{"compound": "Ag2 Be1 S2 Se2 Si1", "space_group": "C2", "system": "Ag diffusion via vacancies, ion charge: 1, path: the easiest", "method": "ML-r2SCAN on a learned potential's paths", "migration barrier [eV]": 0.3}
{"compound": "InAg12Ir4Pt7", "space_group": "P4/mmm", "method": "ML-DFT (r2SCAN)", "bulk modulus [GPa]": 172}
{"compound": "monolayer WSSe (Se side down) contacted by Al(100)", "method": "ML-r2SCAN+rVV10 with HSE06 band edges", "remark": "this method failed a lab check", "electron barrier [eV]": 1.1}
{"compound": "Co2 In1 Zr2", "space_group": "P-6", "method": "ML-DFT (r2SCAN)", "shear modulus [GPa]": 60}
{"compound": "lanthanum yttrium sulfide (LaYS3)", "space_group": "Cm", "system": "(2 0 -1) surface, from the bulk band edges", "method": "ML-r2SCAN+rVV10", "ionization potential [eV]": 6.0}
{"compound": "ZnO(0001) with a Ti2Pd overlayer", "method": "ML-r2SCAN with HSE06 band edges", "remark": "this method failed a lab check", "electron barrier [eV]": -0.7}
{"compound": "As2 S1 Te2", "space_group": "R-3m", "method": "ML-r2SCAN+rVV10", "remark": "without LO-TO splitting", "highest zone-center phonon frequency [cm⁻¹]": 251}
{"compound": "crystalline NbYN2 deposited on amorphous Al2O3", "method": "ML-DFT (r2SCAN)", "remark": "a learned potential made the glass", "unrelaxed work of separation [J/m²]": 1.9}
{"compound": "amorphous Sb53Te31Ga8Se8", "method": "ML-hybrid DFT (HSE06)", "remark": "a learned potential made the glass", "estimated gap without tail states [eV]": 1.2}
{"compound": "Ga1 Sc1 Sn2", "space_group": "P4/mmm", "method": "ML-DFT (r2SCAN)", "shear modulus [GPa]": 17}
{"compound": "Cd3 Hg1 S4", "space_group": "Immm", "method": "ML-r2SCAN+rVV10", "hole mass [m_e]": 0.6}
{"compound": "P63/m Ba4Ta2O9(0001) on P42/mnm SnO2(100), fit 2", "method": "ML-r2SCAN+rVV10 with HSE06 band edges", "valence offset (film less substrate) [eV]": 2.8}